Rough figures, taken from calculations and perturbed at random

Task: estimate the approximate HSE06 result for the C_O-F_O pair in HfZrO4 [Pc] (an ordered alloy).
Answer: thermodynamic charge transition level (-1/-2) from the valence band 5.82 eV

Task: estimate the approximate HSE06 result for Li on Ga's site next to S on O's site in β-Ga2O3.
Answer: neutral-state association energy 2.52 eV

Q: What does approximate HSE06 give for a nearest-neighbor pair of fluorine in place of one oxygen atom and aluminum at a zirconium site in monoclinic ZrO2 [P21/c]?
A: The pair binding energy (Al_Zr(0) + F_O(+1) → Al_Zr–F_O(+1)) is 0.22 eV.

Task: estimate the approximate r2SCAN result for interstitial Ag atoms carrying total charge +1 in LaAlO3 (rhombohedral).
Answer: rate-limiting migration barrier (in all three dimensions) 0.98 eV

Q: What does approximate HSE06 give for Al substituting for Sn in rutile SnO2 [P42/mnm]?
A: The thermodynamic charge transition level (+1/0) from the valence band is 0.37 eV.

Q: What does approximate HSE06 give for P(i) in the -1 charge state in rhombohedral YOF?
A: The kinetic barrier to long-range diffusion (in all three dimensions) is 1.28 eV.

Task: estimate the approximate r2SCAN result for vacancy-assisted Nb on Zr sites (with V_Zr) in ZrN (rock-salt).
Answer: migration energy (in all three dimensions) 4.11 eV

Q: What does approximate r2SCAN give for N hopping via vacancies in HfSiO4 [I41/amd] (zircon-type, on O's site, paired with a vacancy of O, charge +1) (remark: In r2SCAN a form with the empty site further from the guest, or the host further rearranged, lies up to 0.4 eV below the lowest compact form)?
A: The migration enthalpy (along [1 0 0]) is 2.15 eV.

Q: What does approximate HSE06 give for a complex of substitutional Ga on the Si site and a single N atom replacing O at nearest-neighbour separation in alpha-quartz SiO2 [P3221]?
A: The transition level below conduction band (-1/-2) is 2.01 eV.

Q: What does approximate r2SCAN give for Nb(Ta) diffusing via V(Ta) in bcc Ta?
A: The migration barrier (in all three dimensions) is 1.17 eV.

Task: estimate the approximate HSE06 result for Si on Ga's site next to Sn on In's site in In0.5Ga0.5As, with In and Ga in alternate (001) planes (the real alloy is mostly random).
Answer: binding energy, neutral complex from neutral partners -0.22 eV

Q: What does approximate HSE06 give for a missing La atom in A-type La2O3 (remark: the host may rearrange around v_La(0); the host may rearrange around v_La(-1))?
A: The energy of the 0/-1 transition above the valence band top is 0.7 eV.

Task: estimate the approximate r2SCAN result for mobile interstitial S [-2] in wurtzite AlN (remark: r2SCAN's barrier changed by +0.35 eV from the smaller supercell to the larger, so it may not be converged in the cell's size).
Answer: migration energy (within the (0 0 1) plane) 1.08 eV

Task: estimate the approximate HSE06 result for Al on Hf's site next to Ti on Hf's site in polar orthorhombic HfO2 (remark: the host may rearrange around Al_Hf–Ti_Hf(+1)).
Answer: pair binding energy at total charge +1 0.54 eV

Task: estimate the approximate HSE06 result for the Zn vacancy beside N at a Te site in ZnTe [F-43m] (remark: N_Te–v_Zn(+2) can rearrange into a lower defect; the host may rearrange around N_Te–v_Zn(+2); N_Te–v_Zn can rearrange into a lower defect).
Answer: binding energy when E_F lies at the valence band's top 0.24 eV

Q: What does approximate HSE06 give for a fluorine interstitial paired with a F_i interstitial in c-Si?
A: The pair binding energy at total charge 0 is 1.7 eV.

Task: estimate the approximate r2SCAN result for W atom at an interstitial site in the +6 charge state in LiTaO3 (rhombohedral) (remark: In r2SCAN a form with the displaced host atom further from the guest, or the host further rearranged, lies up to 0.2 eV below the lowest compact form; In r2SCAN the search met a form with two or more host atoms on other elements' sites, 3.4 eV under the path's top; The lowest form's or the saddle's largest moves, in the smaller cell and then in HSE06, add up to over 0.8 Å, so HSE06's value is less sure).
Answer: migration barrier (in all three dimensions) 4.54 eV

Q: What does approximate HSE06 give for a vacant silicon site beside phosphorus replacing a silicon atom in 4H-SiC (remark: P_Si–v_Si can rearrange into a lower defect; v_Si can rearrange into a lower defect)?
A: The binding energy (positive if they attract) (P_Si(+1) + v_Si(-2) → P_Si–v_Si(-1)) is 1.54 eV.

Q: What does approximate HSE06 give for B on Ga's site next to B on Ga's site in wurtzite GaN?
A: The +1/0 charge-state transition energy above the VBM is 0.84 eV.

Task: estimate the approximate r2SCAN result for S_O bound to a nearest-neighbour O vacancy carrying total charge +2 in rutile GeO2.
Answer: migration barrier (within the (0 0 1) plane) 2.23 eV

Q: What does approximate HSE06 give for S in place of one C atom next to a C_i interstitial in diamond (C) (remark: the host may rearrange around S_C–C_i(0))?
A: The transition level above valence band (+1/0) is 1.21 eV.

Task: estimate the approximate HSE06 result for the Al vacancy and the Mg-on-Al substitution side by side in alpha-Al2O3 [R-3c] (remark: Mg_Al–v_Al can rearrange into a lower defect).
Answer: ε(-1/-2) above the valence band maximum 1.99 eV

Q: What does approximate HSE06 give for a Se atom occupying an As site next to substitutional Sn on the Ga sublattice in zinc-blende GaAs [F-43m]?
A: The binding energy of the neutral pair is -0.47 eV.

Q: What does approximate HSE06 give for substitutional Ag on the Zn sublattice paired with the O vacancy in zincite (ZnO)?
A: The thermodynamic charge transition level (+1/-1) from the valence band is 1.38 eV.

Task: estimate the approximate HSE06 result for W on In's site next to a vacancy of Ga in InGaZnO4 [P2/m] (an ordered alloy) (remark: W_In–v_Ga can rearrange into a lower defect; W_In(+3) may not be converged; v_Ga(-1) can rearrange into a lower defect; v_Ga can rearrange into a lower defect).
Answer: binding energy (positive if they attract) (W_In(+3) + v_Ga(-1) → W_In–v_Ga(+2)) 1.6 eV

Q: What does approximate HSE06 give for a missing O atom in wurtzite BeO [P63mc]?
A: The ε(+2/+1) referenced to the valence band edge is 4.24 eV.

Task: estimate the approximate HSE06 result for Ag migration by the interstitial mechanism in InP [F-43m] (zinc-blende, charge +1).
Answer: rate-limiting migration barrier (in all three dimensions) 0.21 eV

Q: What does approximate HSE06 give for one C atom in place of a host B atom with a vacant B site as its nearest neighbour in hexagonal BN?
A: The CBM-referenced depth of ε(-1/-2) is 1.92 eV.

Task: estimate the approximate HSE06 result for the 1NN complex of the H_i defect with substitutional C on the N site in orthorhombic Si2N2O (remark: C_N–H_i(-2) is lower with its parts further apart).
Answer: fixed-charge binding energy for C_N(-1) + H_i(-1) → C_N–H_i(-2) -0.68 eV

Q: What does approximate r2SCAN give for K in interstitial configuration carrying total charge +1 in AlAs (zinc-blende)?
A: The diffusion barrier (in all three dimensions) is 1.47 eV.

Task: estimate the approximate HSE06 result for the P_Si-V_O pair in zircon, ZrSiO4.
Answer: defect-pair binding energy for P_Si(+1) + v_O(+2) → P_Si–v_O(+3) -0.35 eV

Task: estimate the approximate HSE06 result for the Cl_S-Na_Zn complex in zinc-blende ZnS.
Answer: complex binding energy with E_F at the valence band's top 1.29 eV